ML-r²SCAN+rVV10 gives AgSn2I5 (I4/mcm) a formation energy per atom including spin-orbit coupling of -0.4 eV per atom.
ML-r²SCAN with spin–orbit coupling gives Sn10H16Br5Cu3N4Se2 (C2/c) a spin-splitting energy ΔE (VB) of 0.0 meV.
ML-r²SCAN+rVV10 shifted to the HSE06 gap predicts that NaTlGe2Br6 (R3) has a long-wavelength refractive-index anisotropy of 0.03.
ML-r²SCAN+U predicts that Pu2Br3F2 (C2/m) has a maximum atomic magnetic moment μ_max of 5 μ_B.
ML-r2SCAN gives Ca2Cu3CdAs4 (P-4m2) an interband part of Im ε(ω) at a photon energy of 1 eV of 6.
ML-r²SCAN+rVV10 predicts that the (331) surface of ZnSe (F-43m) has an estimated surface band gap of 1.6 eV.
ML-r2SCAN gives Ba3Ce3Mg2Al2 (R3m) a lowest-energy plasmon of 10 eV.
ML-r2SCAN predicts that Pr3Zn3Si6Ir2 (C2221) has an intensity reflection coefficient at 650 nm of 54 %.